Machine-learned estimates follow: all values approximate what the named method would give, and none is a calculation or measurement. Some random noise has been added.

Entry for the Al₃Sc(111)/TiSi₂(001) (C49 structure) stack with 9.1e14 chlorine atoms per square centimetre between the layers (remark: not checked against measurements): ML-predicted r2SCAN meta-GGA relaxed separation energy per unit area = 0.3 J m-2.
We consider Al₃Sc(111) bonded to HfC(001) (rock salt type) with chlorine at a coverage of 2/3 ML in between (remark: not checked against measurements), for which the ML-predicted r2SCAN meta-GGA impurity-modified work of separation is 0.4 J m-2.
Our ML-predicted HSE06 hybrid DFT estimate of the interstitial trapping energy (energy before capture minus energy after, neutral charge states throughout) for a single boron interstitial held at the Se3V complex in germanium (Ge) is 1.35 eV.
The separation energy per unit area (after relaxation, impurity kept on the side that minimizes the energy) for PtCoO₂(112̄0) (delafossite type) coated with Pd(111), with 13.9 atoms of manganese per square nanometre at the boundary (remark: this method has passed no lab check, and failed one on pairs that react), according to ML-predicted r²SCAN+rVV10, is 4.2 J m-2.
The binding energy (positive if they attract) (between neutral defects) for a pair made of a substitutional S impurity at the Si site and a substitutional Nb impurity at the Si site in zincblende SiGe (F-43m, no. 216, chemically ordered alloy), according to ML-predicted HSE06 hybrid DFT, is 0.8 eV.
For the interface segregation energy for an extra lithium atom between lattice sites at the buried interface of Ga-covered Si(111) (remark: an idealized interface), the ML-predicted r2SCAN meta-GGA value is -0.6 eV.
